Estimated by a model fitted to DFT

compound	functional	remark	work of separation W_sep [J/m^2]
PrMg (100)/CuInSe₂ (110) interface	ML-estimated r2SCAN+rVV10	this method failed a lab check: work of separation	2.04
Fddd TiSi2(001) on Pm-3m ScPt(111)	ML-estimated r2SCAN+rVV10	-	3.34
Ti₂N (111)/ZrTe (10-10) interface	ML-estimated r2SCAN+rVV10	-	1.75
TaIr₃ (100)/AuSn (0001) interface	ML-estimated r2SCAN+rVV10	-	3.61